Surrogate-model predictions

{"compound": "cubic LaCd (100) deposited on tetragonal In (001)", "method": "ML-r2SCAN+rVV10", "W_sep [J/m^2]": 2.1}
{"compound": "tetragonal TiAlN2 (110) [rock salt (100)] deposited on cubic MgS (100)", "method": "ML-r2SCAN+rVV10", "remark": "this method failed a lab check: work of separation", "W_sep [J/m^2]": 0.6}